Crystal & Symmetry & Case & Method & Remark & Result \\
\hline
orthorhombic Ga$_4$RaRh$_2$Se$_{14}$ & I2$_1$2$_1$2$_1$, no. 24 & temperature: 300 & ML-r²SCAN+rVV10 & - & mean lattice thermal conductivity with one isotope of each element at 300 K by the Boltzmann equation in r2SCAN 1.11 W/(m K) \\
orthorhombic Be$_2$CN$_2$O & Fddd, no. 70 & - & ML-r2SCAN meta-GGA & - & electronic permittivity 3.47 \\
monolayer arsenene on CuZn(110) & - & - & ML-r²SCAN+rVV10 with HSE06 band edges & this method failed a lab check & electron barrier 0.59 eV \\
trigonal AsGePtV & P3m1, no. 156 & - & ML-HSE06 hybrid DFT & - & predicted band gap 0.00 eV \\
orthorhombic C$_4$La$_3$MoTc$_4$ & Pma2, no. 28 & (100) surface plane & ML-r2SCAN meta-GGA & - & surface energy 1.49 J/m² \\
rhombohedral bismuth (Bi) & R$\bar{3}$m, no. 166 & dilute-limit Mn incorporation & ML-r²SCAN+rVV10 & - & heat of solution from its element 1.04 eV \\
tetragonal AgAsSSi & P4/nmm, no. 129 & - & ML-r2SCAN meta-GGA & - & formation energy -0.15 eV per atom \\
Ga$_2$CuAsTe$_2$ & I$\bar{4}$m2 & substitutional magnesium impurity at the copper site & ML-HSE06 hybrid DFT & further charges may be stable & transition level above valence band (+1/0) 0.93 eV \\
triclinic Cl$_7$I$_3$In$_4$Li$_2$O$_{14}$W$_4$ & P$\bar{1}$, no. 2 & (100) surface plane & ML-r²SCAN+rVV10 & - & ionization energy 6.71 eV \\
a-Hf$_{19.5}$Y$_{11.9}$La$_{4.7}$O$_{63.9}$ & - & - & ML-r²SCAN+rVV10 & a learned potential made the glass & formation energy -3.77 eV/atom \\
ScTa$_2$Mn$_6$Pd$_3$CN$_2$ & R3, no. 146 & - & ML-r2SCAN meta-GGA & - & predicted band gap 0.00 eV \\
S solute in Ru at 700 K & - & - & ML-r2SCAN meta-GGA & - & free energy of segregation to grain boundaries -1.65 eV \\
K3Ca2Bi3O9 & C2/m & - & ML-HSE06 hybrid DFT & - & predicted band gap 1.02 eV \\
K10LiAl11O22 & P21 & - & ML-r2SCAN meta-GGA & - & shear modulus 42.0 GPa \\
Y4Hf9Ag2 & I4/mmm & - & ML-r2SCAN meta-GGA & - & predicted band gap 0.00 eV \\
trigonal AgBaCl$_6$Tl & P312, no. 149 & - & ML-r²SCAN+rVV10 & - & hole mass 8.6 m_e \\
In0.1875Ga0.8125As/In0.5625Al0.125Ga0.3125P on GaAs(001) & - & - & ML-HSE06+SOC & this method failed a lab check & hole barrier from the first layer into the second 0.60 eV \\
RuO2 on BeTe(001) & - & - & ML-r2SCAN meta-GGA & - & interface energy -3.36 J/m² \\
Y2O3 & Ia-3 & As on O's site & ML-DD-RSH-CAM & further charges may be stable & transition level above valence band (0/-1) 4.51 eV \\
Al$_{0.6875}$In$_{0.3125}$P/GaSb heterostructure (substrate: Ge(110)) & - & - & ML-HSE06+SOC & this method failed a lab check & electron barrier from the first layer into the second -0.06 eV \\
BaMo(AsO4)2 & C2/m & - & ML-GW (G0W0 from r²SCAN) & - & predicted band gap 2.30 eV \\
monoclinic arsenic(III) sulfide (As$_2$S$_3$) & P2$_1$/c, no. 14 & Cl atom occupying a S lattice site & ML-HSE06 hybrid DFT & further charges may be stable & transition level above valence band (+1/0) 1.50 eV \\
Tl5Ir2O12 & C2/m & neutral O vacancy, O-rich & ML-r²SCAN+rVV10 & - & formation energy 0.84 eV \\
tetragonal As$_4$Ba$_4$Sn & P$\bar{4}$2$_1$c, no. 114 & - & ML-HSE06 hybrid DFT & - & predicted band gap 1.18 eV \\